Machine-learning estimates, not calculations

{"formula": "monoclinic HfO₂", "case": "N–Ag complex (Nᵢ–Ag_Hf)", "xc": "ML-predicted DFT-HSE06", "binding energy (positive if they attract) (Fermi level at the host's own trapped hole's level) [eV]": 1}
{"formula": "α-quartz SiO₂", "sg": "P3₂21, no. 154", "case": "Y–C complex (Y_Si–C_O)", "xc": "estimated DFT-HSE06", "binding energy (positive if they attract) (C_O(0) + Y_Si(-1) → C_O–Y_Si(-1)) [eV]": 0.04}